ML estimates for materials that may not exist (not first-principles results):

tetragonal Ag2CoCu9Pt18 (No. 123) by ML-DFT-r2SCAN => predicted band gap including spin-orbit coupling 0.00 eV
Ca2AgAu3 (Cm) by ML-DFT-r2SCAN => imaginary part of the interband dielectric function at 3 eV 6.40
orthorhombic MnP2Se (No. 61), antimony replacing selenium (SbSe), defect formation energy minimized over growth conditions by ML-r2SCAN+rVV10 with HSE06 band edges (remark: further charges may be stable) => energy of formation for net charge 0 with the electron chemical potential at the VBM 1.77 eV
La2Zn3Si6 (Cmcm) by ML-DFT-r2SCAN => ħω of the lowest plasmon 14.8 eV
monoclinic zinc manganite (ZnMn2O4) (No. 8) by ML-r2SCAN+U => elastic modulus c13 118 GPa
orthorhombic magnesium formate dihydrate (C2H6MgO6) (No. 61) by ML-r2SCAN shifted to the HSE06 gap => long-wavelength refractive index 1.522
monoclinic As4CdGe5P3Zn (No. 7) by ML-r2SCAN+rVV10 => vibrational Helmholtz free energy at 200 K 13.1 meV per atom
orthorhombic C5H4O3N2 (No. 36) by ML-DFT-r2SCAN => ⟨ħω_LO⟩ 55.5 meV